Surrogate-model predictions

| Compound | Theory | W_sep [J/m^2] |
|---|---|---|
| Pm-3m ScRh3(100) on Pm-3m VTc(100) | ML-predicted r²SCAN+rVV10 | 5.7 |